Estimates, from a fitted model

Columns: ML-estimated band gap [electronvolts]; ML-estimated thermal conductivity k [W/m·K]
TiFe2Te2MoO12, 2.5 1.73
RbTm0.3Dy1.7Ag3Te5, 1.2 0.496
SnAg2I4, 1.9 0.249
cadmium silver tin selenide CdAg2SnSe4, 1.1 0.80
AuInS1Se1, 1.7 1.34
LiNi0.85Zn0.15PO4, 4.9 3.68
BaTlPO2.4S1.6, 3.4 0.97
YS2F7, 4.8 1.34
niobium tantalum palladium sulfide Nb0.82Ta1.18PdS6 [C2/m, no. 12], 0.77 10.4
RbAg5Sb2S8, 1.8 0.294
cesium scandium silver iodide Cs2ScAgI6, 2.7 0.365
magnesium manganese oxide Mg0.99Mn0.01O, 6.5 34.0
Hg0.6Zn1.4NCl, 2.6 1.80
Zr0.5Nb1.5N3.03O0.12, 1.4 6.0
Ag0.29K0.71AsSe2, 1.7 0.61
In0.2PGa0.8, 2.2 20.0
Gd2Cl2.92Br0.08, 1.0 1.21
Mo0.93W0.07S0.28Se1.72, 1.6 19.4
ZnTl2GeTe4, 0.74 0.53
SbS6IF6 [P2/c, no. 13], 2.3 0.84
La3W(BrO2)3, 3.6 1.41
silver potassium niobium telluride Ag2KNbTe4, 1.3 0.66
strontium lutetium zinc oxide Sr3Lu2Zn5O11, 3.7 2.64
lanthanum yttrium zirconium oxide La1.44Y0.56Zr2O7, 5.0 1.48